AlGaGeO (No. 14) was studied in ML-HSE06 with spin-orbit coupling where it matters, averaged at 300 K, over all directions, where its direction-averaged hole mass from HSE06 equals 0.310 m_e.

Sb2TeSe2 (No. 166) was studied in ML-r2SCAN, where its hole eff. mass equals 0.266 m_e.